{"compound": "P-3m1 HfS2(0001) covered by P6_3/mmc NiAs(10-10)", "method": "ML-r2SCAN+rVV10 with HSE06 band edges", "remark": "this method failed a lab check", "electron Schottky barrier [eV]": 0.31}
{"compound": "F-43m AlAs(110) covered by Fm-3m Ir(111), lattice match 2", "method": "ML-r2SCAN+rVV10 with HSE06 band edges", "remark": "this method failed a lab check", "electron Schottky barrier [eV]": 0.66}
{"compound": "P63/mmc TiSe(10-10) on P-3m1 BaMg2P2(10-11), fit 4", "method": "ML-r2SCAN+rVV10 with HSE06 band edges", "remark": "this method failed a lab check", "electron Schottky barrier [eV]": 0.93}
{"compound": "P42/mnm TaO2(100) on P-4m2 InGaSb2(100) [zincblende (110)]", "method": "ML-r2SCAN+rVV10 with HSE06 band edges", "remark": "this method failed a lab check", "electron Schottky barrier [eV]": -0.03}
{"compound": "R-3m AgInO2(01-12) covered by I4/mmm Pt2Si(112)", "method": "ML-r2SCAN+rVV10 with HSE06 band edges", "remark": "this method failed a lab check", "electron Schottky barrier [eV]": 0.18}
{"compound": "C2/c BiVO4(010) covered by P6_3/mmc C(0001)", "method": "ML-r2SCAN+rVV10 with HSE06 band edges", "remark": "this method failed a lab check", "electron Schottky barrier [eV]": 0.24}
{"compound": "Pm-3m PrMg(100) on F-43m CdS(110)", "method": "ML-r2SCAN+rVV10 with HSE06 band edges", "remark": "this method failed a lab check; 4f levels left out", "electron Schottky barrier [eV]": 0.04}
{"compound": "R-3m Ba3V2O8(0001) covered by Pm-3m LiTl(110), lattice match 3", "method": "ML-r2SCAN+rVV10 with HSE06 band edges", "remark": "this method failed a lab check", "electron Schottky barrier [eV]": 0.74}
{"compound": "I4/mmm K2HgO2(001) covered by P6_422 TaSi2(10-10)", "method": "ML-r2SCAN+rVV10 with HSE06 band edges", "remark": "this method failed a lab check", "electron Schottky barrier [eV]": 0.73}
{"compound": "Pnma SrHfO3(010) covered by I4/mcm W5Si3(110)", "method": "ML-r2SCAN+rVV10 with HSE06 band edges", "remark": "this method failed a lab check", "electron Schottky barrier [eV]": 2.11}
{"compound": "P4/nmm Bi2OS2(001) covered by P6_3/mmc La(0001)", "method": "ML-r2SCAN+rVV10 with HSE06 band edges", "remark": "this method failed a lab check", "electron Schottky barrier [eV]": -0.44}
{"compound": "P63/mmc Hf2S(0001) on I4/mmm Bi2O2Te(103)", "method": "ML-r2SCAN+rVV10 with HSE06 band edges", "remark": "this method failed a lab check", "electron Schottky barrier [eV]": -0.45}
{"compound": "Cmcm ScSi(001) on P2/c InNbO4(010)", "method": "ML-r2SCAN+rVV10 with HSE06 band edges", "remark": "this method failed a lab check", "electron Schottky barrier [eV]": 0.69}
{"compound": "P-3m1 SrMg2Sb2(0001) covered by Fddd TiSi2(111), lattice match 2", "method": "ML-r2SCAN+rVV10 with HSE06 band edges", "remark": "this method failed a lab check", "electron Schottky barrier [eV]": 0.77}
{"compound": "I4/mmm WSi2(101) on Fd-3m Ca2Nb2O7(110)", "method": "ML-r2SCAN+rVV10 with HSE06 band edges", "remark": "this method failed a lab check", "electron Schottky barrier [eV]": 0.66}
{"compound": "P6/mmm VB2(10-11) on P63mc AlN(11-20)", "method": "ML-r2SCAN+rVV10 with HSE06 band edges", "remark": "this method failed a lab check", "electron Schottky barrier [eV]": 2.59}